Neural-network predictions for real and hypothetical materials.

Sc2Cu (Fmmm), (001) surface; ML-r2SCAN; workfunction 3.58 eV
Al1 Na1 Pt2 (P4/mmm, #123), (101) facet; ML-r2SCAN+rVV10; workfunction 3.77 eV
Ge4 Hf3 Sb4 Zr1 (Cmcm, #63), (001) facet; ML-r2SCAN; workfunction 4.74 eV
Mg4 Sc5 Y1 (P4/mmm, #123), (115) facet; ML-r2SCAN; workfunction 3.64 eV
Cu4 Ru1 Zn5 (Pmmm, #47), (001) facet; ML-r2SCAN; workfunction 4.30 eV
LaMn6ZnSiSn2 (C2/m), (001) surface; ML-r2SCAN; workfunction 3.67 eV
Hf3 Ru4 Ta1 (P4/mmm, #123), (100) facet; ML-r2SCAN; workfunction 3.76 eV
Ca7Zr4Ge6 (C2/m), (001) surface; ML-r2SCAN; workfunction 2.71 eV